monoclinic Au2CuGa3 in No. 8 | ML-DFT (r2SCAN) | modulus of the electron spin polarization P(E_F) 3 %
Fm-3m KI(100) on Cmcm Sr2Ta2O7(010) | ML-r2SCAN+rVV10 | shortest nearest-neighbour distance across the interface 2.7 Å
monoclinic Cs2Ca2Be3Sn3F18 in No. 12 | ML-hybrid DFT (HSE06) | refractive index n 1.53
trigonal Ba3Zr2GeO9 in No. 164 | ML-r2SCAN+SOC | magnitude of the conduction-band spin splitting 0 meV
K2CoPd2S4 in Fmmm | ML-r2SCAN+rVV10 | total magnetic moment per atom 0.00 μB per atom
Ca4YTiAsS6 in Pca21 | ML-DFT (r2SCAN) | average volume per atom 23 Å3/atom
cubic In6RuSi2O8 in No. 225 | ML-DFT (r2SCAN) | total magnetic moment per atom 0.00 μB per atom
tetragonal CoNi9Cu2 in No. 123 | ML-DFT (r2SCAN) | spin polarisation at the Fermi level -63 %